Task: estimate the ML-r2SCAN result for Ta2Al4V12Cr3C7 [P-6m2].
Answer: room-temperature resistivity 52 μΩ cm

Task: estimate the ML-r2SCAN result for Th4CO [Pnc2, No. 30].
Answer: room-temperature resistivity 77 μΩ cm

Task: estimate the ML-r2SCAN result for Ti21FeCo3W3N25 [P1, No. 1].
Answer: room-temperature resistivity 88 μΩ cm

Task: estimate the ML-PBEsol + spin-orbit coupling result for GePb [P4/mmm, No. 123].
Answer: room-temperature resistivity 22.4 μΩ cm